Machine-learning estimates, not calculations

## Pm-3m Ti3InN(110) on I4/mcm Mo5Si3(110)
ML-r2SCAN+rVV10 results
work of separation: 4.17 J/m^2

## cubic LuPd(110)/cubic CuS2(110)
ML-r2SCAN+rVV10 results
work of separation: 3.75 J/m^2

## I4/mcm Ta5Si3(110) on Fm-3m HfO2(110)
ML-r2SCAN+rVV10 results
remark: this method failed a lab check: work of separation
work of separation: 2.55 J/m^2

## Pm-3m KTaO3(110) on Fm-3m CaS(100)
ML-r2SCAN+rVV10 results
work of separation: 0.81 J/m^2

## hexagonal Ti5Si3(10-10)/orthorhombic Na2S5(011)
ML-r2SCAN+rVV10 results
remark: this method failed a lab check: work of separation
work of separation: 3.55 J/m^2

## tetragonal ThSiO4(110)/orthorhombic ZnCl2(110)
ML-r2SCAN+rVV10 results
work of separation: 0.95 J/m^2

## Sr(001)/YTaO4(010)
ML-r2SCAN+rVV10 results
remark: this method failed a lab check: a work of adhesion's change between two substrates
work of separation: 0.87 J/m^2

## tetragonal Nb5Se4(110)/cubic Ta(110)
ML-r2SCAN+rVV10 results
work of separation: 2.86 J/m^2

## orthorhombic HfSi2(010)/cubic CsF(100)
ML-r2SCAN+rVV10 results
remark: this method failed a lab check: work of separation
work of separation: 0.66 J/m^2

## AgMg(110)/AlF3(11−20)
ML-r2SCAN+rVV10 results
remark: this method failed a lab check: a work of adhesion's change between two substrates
work of separation: 0.46 J/m^2

## trigonal Ta2C(01-11)/tetragonal Pd4Se(100)
ML-r2SCAN+rVV10 results
work of separation: 4.05 J/m^2

## hexagonal ThNi2(10-11)/orthorhombic SrCO3(101)
ML-r2SCAN+rVV10 results
remark: this method failed a lab check: work of separation
work of separation: 0.96 J/m^2

## cubic Co(111)/rhombohedral Ba3As2O8(0001)
ML-r2SCAN+rVV10 results
remark: this method failed a lab check: work of separation
work of separation: 0.41 J/m^2

## Pbcn V2C(010) on P4/mmm NbIr(101)
ML-r2SCAN+rVV10 results
work of separation: 5.18 J/m^2

## Fm-3m Rb2TeCl6(100) on Fm-3m KBr(100)
ML-r2SCAN+rVV10 results
work of separation: 0.18 J/m^2

## cubic NiAl(110)/cubic InP(100)
ML-r2SCAN+rVV10 results
remark: this method failed a lab check: work of separation
work of separation: 2.17 J/m^2

## cubic NaCl(100)/cubic BeSe(110)
ML-r2SCAN+rVV10 results
work of separation: 0.18 J/m^2

## tetragonal Pt2Si(112)/cubic Li2Te(111)
ML-r2SCAN+rVV10 results
remark: this method failed a lab check: work of separation
work of separation: 0.96 J/m^2

## TaN(11-20) [P-6m2]/cubic Nb3Sn(110)
ML-r2SCAN+rVV10 results
work of separation: 4.29 J/m^2

## R-3m SnSb2Te4(0001) on R-3c Fe2O3(0001)
ML-r2SCAN+rVV10 results
work of separation: 0.51 J/m^2

## orthorhombic Cr3C2(001)/cubic Ir(100)
ML-r2SCAN+rVV10 results
work of separation: 6.65 J/m^2

## cubic Ni3Si(111)/rhombohedral Bi4Se3(0001)
ML-r2SCAN+rVV10 results
work of separation: 1.29 J/m^2

## hexagonal TaSi2(0001)/rhombohedral La4Ti3O12(0001)
ML-r2SCAN+rVV10 results
remark: this method failed a lab check: work of separation
work of separation: 1.27 J/m^2

## tetragonal Ba4Sb2O(001)/cubic Mg2Si(111)
ML-r2SCAN+rVV10 results
work of separation: 0.82 J/m^2

## Cmcm YSi(010) on R-3m MoB2(10-14)
ML-r2SCAN+rVV10 results
work of separation: 2.38 J/m^2

## tetragonal TiAl3(001)/cubic LaZn(110)
ML-r2SCAN+rVV10 results
work of separation: 2.53 J/m^2

## P63/mmc Ti(0001) on R-3m RbDyS2(0001)
ML-r2SCAN+rVV10 results
remark: this method failed a lab check: work of separation
work of separation: 0.37 J/m^2

## Fm-3m LiF(100) on P-4m2 InGaSb2(001) [zincblende (100)]
ML-r2SCAN+rVV10 results
work of separation: 0.29 J/m^2

## tetragonal Ba2CaWO6(110)/tetragonal GeO2(100)
ML-r2SCAN+rVV10 results
work of separation: 0.87 J/m^2

## Pm-3m ThTe(111) on P6/mmm La10Si8O3(10-10)
ML-r2SCAN+rVV10 results
work of separation: 1.93 J/m^2

## hexagonal TaSi2(10-11)/tetragonal In(110)
ML-r2SCAN+rVV10 results
work of separation: 1.73 J/m^2

## Pnma SrCaSi(100) on Pbcn AlTaO4(010)
ML-r2SCAN+rVV10 results
work of separation: 1.35 J/m^2